YTmO3 (space group C2/c); ML-r²SCAN and HSE06; static permittivity 14.8
LiBa₄SnO₄(CO₃)₂ (space group C2); ML-DFT (r2SCAN); static permittivity 16.4
MgSi₂GeS₂ (space group R-3m); ML-DFT (r2SCAN); static permittivity 10.8
RbAgZrSe₃ (space group Cmcm); ML-DFT (r2SCAN); static permittivity 54.0
LiScSi₂O₆ clinopyroxene (space group C2/c); ML-hybrid DFT (HSE06); static permittivity 9.2
O3-potassium chromium disulfide; ML-r²SCAN and HSE06; static permittivity 9.4
La3IrSi6O18 (space group Cc); ML-r²SCAN and HSE06; static permittivity 9.0
potassium magnesium vanadate (space group R-3); ML-DFT (r2SCAN); static permittivity 6.7